Surrogate-model predictions

monoclinic ZrO2 (space group P21/c, #14), pair made of nitrogen at an interstitial site and a sulfur dopant on an oxygen site / ML-HSE (remark: shallow levels aren't counted) / (+/-) transition level above the valence band: 2.85 eV
AlN, pair made of a zirconium dopant on an aluminum site and a manganese dopant on an aluminum site / estimated HSE (remark: shallow levels aren't counted) / (0/-) acceptor level above the valence band: 4.87 eV
β-Ga2O3 (space group C2/m), Zr on Ga's site next to interstitial Cu / ML-estimated HSE (remark: shallow levels aren't counted) / (3+/2+) triple donor level above the valence band: 1.46 eV
4H-SiC (space group P63mc), O on C's site next to interstitial Li / ML-predicted HSE (remark: shallow levels aren't counted) / (0/-) acceptor level above the valence band: 3.11 eV